Estimated by a model fitted to DFT

* α-SnO, one Na atom in an interstitial position with one H atom in an interstitial position as its nearest neighbour: surrogate HSE06 reaction energy gain for H_i(+1) + Na_i(+1) → H_i–Na_i(+2) -0.05 eV
* HfO2, Ti in interstitial configuration [0], polar orthorhombic: ML-r2SCAN diffusion barrier 2.28 eV
* wurtzite AlN, substitutional W on the Al sublattice beside substitutional Ga on the Al sublattice: ML-HSE06 binding energy of the pair in charge state +2 -0.05 eV
* wurtzite GaN, nearest-neighbour pair of Y at a site normally held by Ga and a single Be interstitial: surrogate HSE06 binding energy (positive if they attract) (Fermi level at the valence band's top) 0.37 eV
* zinc-blende GaAs in F-43m, O_As-Mn_i complex: ML-HSE06 (remark: shallow levels aren't counted) +1/0 thermodynamic level (from VBM) 0.71 eV
* α-quartz SiO2, nearest-neighbour configuration of the Li_i defect and the I-on-O substitution: ML-predicted HSE06 (remark: shallow levels aren't counted) thermodynamic charge transition level (0/-1) from the valence band 7.36 eV
* BeO in P63mc, migration of interstitial In, wurtzite, charge +1: estimated HSE06 hopping barrier for long-range diffusion 0.82 eV
* diamond-cubic Ge in Fd-3m, B on Ge's site next to interstitial vanadium (V, which isn't a vacancy): ML-estimated HSE binding energy (positive if they attract) (B_Ge(-1) + vanadium_i(+2) → B_Ge–vanadium_i(+1)) 0.67 eV